Rough figures, taken from calculations and perturbed at random.

The approximate r2SCAN functional places the segregation energy (from the interior of In0.5Al0.5As) for As- or P-site S at the In₀.₅Al₀.₅As-on-InP(001) interface (0.72×10¹⁴/cm²) at -0.06 eV.
Note that the approximate r2SCAN segregation energy (from the interior of Si0.5Ge0.5) for S in place of Ge or Si at the interface of Si0.5Ge0.5 on Si(111) (1.95×10¹⁴ per cm²) (remark: the alloy is an ordered stand-in) is -0.2 eV.
The predicted segregation energy (from the interior of Al0.25Ga0.75As) for Al- or Ga-site Be at the Al₀.₂₅Ga₀.₇₅As-on-GaAs(001) interface (1.56×10¹⁴/cm²), using approximate HSE06, is about 0.0 eV.
The segregation energy (from the interior of Si) for an interstitial lithium impurity at the film-substrate interface of Si₀.₅Ge₀.₅ on Si(001) (1.69×10¹⁴/cm²) (remark: the alloy is an ordered stand-in), according to approximate r2SCAN, is about 0.0 eV.
Modelling As- or P-site S at the In₀.₅Ga₀.₅P-on-GaAs(001) interface (1.56×10¹⁴/cm²) with approximate r2SCAN, one finds that the segregation energy (from the interior of GaAs) is about -0.2 eV.
